Compound & Symmetry & System & Method & Surface energy [J/m²] \\
\hline
(10$\bar{1}$2) Cs$_{3}$BiV$_{2}$O$_{8}$ surface & P$\bar{3}$m1 & - & ML-DFT (r2SCAN) & 0.29 \\
CaPaB4Ge2 & R-3m & (10-14) surface & ML-DFT (r2SCAN) & 1.23 \\
(100) Y$_{2}$NiOsO$_{6}$ surface & P2$_{1}$/c & - & ML-DFT (r2SCAN) & 1.54 \\
($\bar{1}$13) Sr$_{2}$BeB$_{6}$O$_{12}$ surface & P$\bar{1}$ & - & ML-DFT (r2SCAN) & 0.58 \\
(011) LaNb$_{3}$PdN$_{2}$ surface & Cmcm & - & ML-DFT (r2SCAN) & 1.78 \\
Sc2GaO4 & Immm & (103) surface & ML-DFT (r2SCAN) & 0.79 \\
(10$\bar{1}$2) Ti$_{12}$V$_{8}$Sn$_{9}$Pb$_{3}$ surface & P6$_{3}$/mcm & - & ML-DFT-PBEsol & 1.64 \\
(012) YSc$_{9}$Ga$_{3}$BiS$_{5}$ surface & Pmm2 & - & ML-r2SCAN+rVV10 & 1.10 \\